All values below are estimates from a machine-learned model of what the named method would give, not calculations or measurements. Some random noise has been added.

When Mo(110) on anti-anatase-type Mo2N(001) with a sheet density of 1.4e15 Mg atoms per cm² trapped beneath the film (remark: this method has passed no lab check, and failed one on pairs that react) is treated with ML-estimated r2SCAN+rVV10, the relaxed work of separation (impurity left on the energetically preferred surface) is about 3.0 J/m².
We consider the Pd(111)/KTaO3(110) (cubic perovskite structure) interface with 5.9e14 atoms/cm² of Ti (remark: this method failed a lab check: a work of adhesion's change between two substrates), for which the ML-estimated r2SCAN+rVV10 relaxed work of separation (cost per unit area of detaching the film, with the impurity on the more favourable face) is about 1.68 J/m2.
For a layer of Pd(001) on a substrate of rock salt-type TiN(001) with 7.0 atoms of Si per square nanometre sandwiched between them (remark: this method has passed no lab check, and failed one on pairs that react), the ML-estimated r2SCAN+rVV10 relaxed separation energy per unit area is 1.59 J/m2.
Modelling Co(0001)/TiO2-ended cubic perovskite-type SrTiO3(001) with a sheet density of 1.1e15 H atoms per cm² between film and substrate (remark: this method failed a lab check: a work of adhesion's change between two substrates) with ML-estimated r2SCAN+rVV10, one finds that the interfacial work of separation is 0.5 J/m².
Property: relaxed adhesion energy (work per area to split the interface, minimized over which surface keeps the impurity); system: V-ended VB2(0001) (aluminium diboride structure) coated with Au(001), with 11.9 atoms/nm² of N at the boundary (remark: this method has passed no lab check, and failed one on pairs that react); ML-estimated r2SCAN+rVV10 value: 1.4 J/m².
Property: relaxed work of separation; system: Pd(111) in contact with Al-ended γ-LiAlO2-type LiAlO2(101) across an interface containing 13.2 atoms/nm² of C (remark: not checked against measurements); ML-estimated r2SCAN value: 0.65 J/m².
Going by ML-estimated r2SCAN, the relaxed film-substrate work of separation for the Ru(0001)/Zr-ended CaZrO3(010) (orthorhombic perovskite structure) interface with C at 2/3 monolayer coverage (remark: not checked against measurements) should be 1.4 J/m2.
ML-estimated r2SCAN relaxed separation energy per unit area for Au(111) on TaSi2(11-21) (C40 structure) with Al at 0.19 monolayer coverage trapped beneath the film (remark: not checked against measurements): 1.94 J/m².
Note that the ML-estimated r2SCAN impurity-modified work of separation for Pd(111) bonded to tugarinovite-type MoO2(-101) with 6.2 atoms of H per square nanometre in between (remark: not checked against measurements) is 0.1 J/m2.
With ML-estimated r2SCAN, the film-substrate work of separation (including relaxation, with the impurity remaining on the surface where it is more stable) for Au(111) deposited over Cl at 8.3 atoms per nm² on Pd-ended PdCoO2(0001) (delafossite structure) (remark: not checked against measurements) is 0.2 J/m2.
